Values estimated by a neural network for materials that may not exist (not first-principles results)

[ML-HSE06+SOC] In0.375Ga0.625P0.5Sb0.5/Zn0.5Cd0.5Se on InP(110) (remark: this method failed a lab check): band offset CBM(Zn₀.₅Cd₀.₅Se) − CBM(In₀.₃₇₅Ga₀.₆₂₅P₀.₅Sb₀.₅) = -0.4 eV
[ML-r2SCAN] Hf₅InBi₃O₃S₁₀ (space group Fmm2, #42): elastic shear modulus = 21 GPa
[ML-vdW-DF3-opt2] Bi₂SrS₄ (space group R3̄m, #166): formation energy per atom = -0.9 eV/atom
[ML-r²SCAN+rVV10 with HSE06 band edges] Fm-3m Pt(110) on I-42m Cu2HgSiTe4(001) (remark: this method failed a lab check): Schottky barrier Φ_n = 0.3 eV
[ML-r²SCAN+rVV10] AuZn₁₀Be₉Ta₆ (space group Fmm2, #42): elastic shear modulus = 107 GPa
[ML-HSE06+SOC] junction between HgₓMg₁₋ₓTe (x = 0.625) and CdₓMg₁₋ₓTe (x = 0.5625), (001) orientation, at the in-plane lattice constant of CdTe (remark: this method failed a lab check): band offset CBM(Cd₀.₅₆₂₅Mg₀.₄₃₇₅Te) − CBM(Hg₀.₆₂₅Mg₀.₃₇₅Te) = 0.8 eV
[ML-r²SCAN with HSE06's shift] amorphous potassium-boron-tellurium-selenium (11 at.% K, 6 at.% B, 58 at.% Te and 25 at.% Se) (remark: a learned potential made the glass; this method failed a lab check): estimated Tauc optical gap = 0.8 eV
[ML-r2SCAN] amorphous Ta₁₅.₆La₁₀.₄Hf₆.₅O₆₇.₅ (remark: a learned potential made the glass): static relative permittivity ε_r = 20
[ML-r²SCAN+rVV10] two-layer Mg₂Y₂S₅ slab (remark: this method failed a lab check): reversible work of separation per unit interface area = 0.32 J m⁻²
[ML-r2SCAN] Cu₃Cs₂Se₄ (space group C2/m, #12), (001)-oriented surface: H₂O adsorption energy (r2SCAN) = -0.5 eV
[ML-r²SCAN with HSE06 band edges] LaRh2 on InAlP2(001) (remark: this method failed a lab check): Schottky barrier Φ_n = 0.9 eV
[ML-r2SCAN] Nb₂SiAg₂I₁₂Cl₄ (space group C2/m, #12): optical dielectric constant calculated with r2SCAN = 5.5
[ML-r2SCAN] Au₂Ga/AlP (001) metal-semiconductor junction: interface energy per unit area = 0.5 J m⁻²
[ML-PBE0] SnPt₂O₆ (space group Pm, #6): estimated band gap = 3.6 eV
[ML-r²SCAN+rVV10] cubic Cu₃NbS₄ (100) grown on cubic CaO (100) (remark: this method failed a lab check): work of separation (WoS) = 0.9 J m⁻²
[ML-r²SCAN+rVV10 with HSE06 band edges] α-Li₂O (111)/orthorhombic CaSnO₃ (010): band offset VBM(Li₂O) − VBM(CaSnO₃) = 0.4 eV
[ML-r²SCAN+rVV10] Bi₃HgMn₉Se₁₀ (space group P6₃/m, #176) (remark: without LO-TO splitting): maximum zone-center phonon frequency (no LO-TO splitting) = 237 cm^-1
[ML-r2SCAN] Cd₂MgSe₃ (space group Cc, #9): optical dielectric constant calculated with r2SCAN = 5.5
[ML-r2SCAN] ZnSr₂Ge₂OS₆ (space group P4̄2₁m, #113), evaluated at temperature T = 300 K: isotope-pure lattice thermal conductivity (LTC) = 2.0 W m-1 K-1
[ML-r2SCAN] Cu3Ni2Ag8Pt3 (space group Cmme), (111) surface: electron work function = 4.5 eV
[ML-r2SCAN] CuScGe (space group Pnma, #62): estimated band gap = 0.0 eV
[ML-r2SCAN] Hf4CuSi4 on Si(001): interface energy per unit area = 1.2 J m⁻²
[ML-r2SCAN] Y₁₂As₆Se₅S₁₀O₁₂ (space group P4̄2₁c, #114): K_0 = 78 GPa
[ML-r²SCAN+rVV10] BaNi₂Sb₃Au (space group P6̄, #174): plasma energy = 3.8 eV
[ML-r²SCAN+rVV10] C14H18N2O5Zn (space group C2/c): electron band mass = 7 m₀
[ML-r²SCAN+rVV10 with HSE06 band edges] SnAu₂BaS₄ (space group C222₁, #20), scandium dopant on a tin site, under the most favorable growth conditions for the defect (remark: further charges may be stable): midgap formation energy = 0.7 eV
[ML-HSE06+SOC] junction between Al₀.₃₁₂₅Ga₀.₆₈₇₅As₀.₃₁₂₅P₀.₆₈₇₅ and InₓAl₁₋ₓP (x = 0.375), (001) orientation, at the in-plane lattice constant of InP (remark: this method failed a lab check): band offset VBM(Al₀.₃₁₂₅Ga₀.₆₈₇₅As₀.₃₁₂₅P₀.₆₈₇₅) − VBM(In₀.₃₇₅Al₀.₆₂₅P) = 0.4 eV
[ML-r2SCAN] TaSc₂BiO₈ (space group Cmmm, #65): hole effective mass = 1.9 m₀
[ML-r²SCAN+rVV10] tetragonal TiH₂ (112) grown on cubic SrO (100) (remark: this method failed a lab check): work of separation (WoS) = 1.1 J m⁻²
[ML-r²SCAN+rVV10 with HSE06 band edges] W2SeS3 (space group Pm), interstitial H, in the growth that favours it most (remark: further charges may be stable): midgap formation energy = 2.1 eV
[ML-r²SCAN+rVV10] face-centered cubic Au (110) grown on rhombohedral NaRhO₂ (0001) (remark: this method failed a lab check): work of separation (WoS) = 1.1 J m⁻²
[ML-r2SCAN] Co₂Y₃ (space group C2/m, #12), (203̄)-oriented surface: electron work function = 2.9 eV